| crystal | functional | E_c − E_F at the interface [eV] |
|---|---|---|
| Au(111) on a rhombohedral perovskite-structured LaAlO3(11−20) substrate | ML-r2SCAN+rVV10 with HSE06 band edges | 2.1 |
| Sr(001) on AlF3(11−20) (rhombohedral trifluoride structure) | ML-r2SCAN+rVV10 with HSE06 band edges | 1.7 |
| Co(0001) on an orthorhombic perovskite-structured LaScO3(010) substrate | ML-r2SCAN+rVV10 with HSE06 band edges | 3.0 |
| Ir(001) on a rock salt-structured KBr(001) substrate | ML-r2SCAN+rVV10 with HSE06 band edges | 2.6 |
| Cu(001) on a scheelite-structured SrMoO4(001) substrate | ML-r2SCAN+rVV10 with HSE06 band edges | 0.8 |
| W(110) on Sr-ended SrHfO3(101) (orthorhombic perovskite structure) | ML-r2SCAN+rVV10 with HSE06 band edges | 1.6 |
| CuAu(101) on a matlockite-structured LaOBr(001) substrate | ML-r2SCAN+rVV10 with HSE06 band edges | 1.8 |
| CuPd(110) on a wolframite-structured ZnWO4(010) substrate | ML-r2SCAN+rVV10 with HSE06 band edges | 0.9 |
| CuPd(110) on a zircon-structured HfSiO4(100) substrate | ML-r2SCAN+rVV10 with HSE06 band edges | 3.0 |
| Ni(001) on SnO(001) (litharge structure) | ML-r2SCAN+rVV10 with HSE06 band edges | -0.1 |
| Mo(110) on a wurtzite-structured GaN(10−10) substrate | ML-r2SCAN+rVV10 with HSE06 band edges | 1.1 |
| Pb(001) on a SiO2(100) (rutile type) substrate | ML-r2SCAN+rVV10 with HSE06 band edges | 1.7 |
| Ru(0001) on an orthorhombic perovskite-structured LaInO3(001) substrate | ML-r2SCAN+rVV10 with HSE06 band edges | 1.5 |
| Pt(001) on an orthorhombic perovskite-structured LaGaO3(120) substrate | ML-r2SCAN+rVV10 with HSE06 band edges | 3.1 |
| Ni(111) on a B-type pentoxide-structured Ta2O5(110) substrate | ML-r2SCAN+rVV10 with HSE06 band edges | 1.9 |
| Ru(0001) on a C(001) (diamond type) substrate | ML-r2SCAN+rVV10 with HSE06 band edges | 4.5 |